{"compound": "melt-quenched amorphous Nb0.48B0.52", "method": "ML-r2SCAN", "remark": "a learned potential made the glass; the modulus is about 15% above a fully relaxed glass's", "elastic modulus [GPa]": 262}
{"compound": "amorphous Si20N18C50O12 at 2.773 g/cm³", "method": "ML-r²SCAN+rVV10", "remark": "a learned potential made the glass", "elastic modulus [GPa]": 253}
{"compound": "melt-quenched amorphous Si0.58Al0.2Ti0.14Ba0.08O1.82", "method": "ML-r²SCAN+rVV10", "remark": "a learned potential made the glass", "elastic modulus [GPa]": 68}
{"compound": "melt-quenched amorphous Te0.43Lu0.23Nb0.21Ca0.13O1.86", "method": "ML-r²SCAN+rVV10", "remark": "a learned potential made the glass", "elastic modulus [GPa]": 60}
{"compound": "TeGaSnOx glass (Te:Ga:Sn = 46:30:24)", "method": "ML-r²SCAN+rVV10", "remark": "a learned potential made the glass", "elastic modulus [GPa]": 69}
{"compound": "melt-quenched amorphous Zn0.67Ga0.14In0.1Si0.09O1.21", "method": "ML-r²SCAN+rVV10", "remark": "a learned potential made the glass", "elastic modulus [GPa]": 93}
{"compound": "melt-quenched amorphous In0.57La0.27Si0.1Hf0.06O1.58", "method": "ML-r²SCAN+rVV10", "remark": "a learned potential made the glass", "elastic modulus [GPa]": 93}
{"compound": "melt-quenched amorphous Ge0.36Si0.11Sb0.08S0.45", "method": "ML-r²SCAN+rVV10", "remark": "a learned potential made the glass", "elastic modulus [GPa]": 32}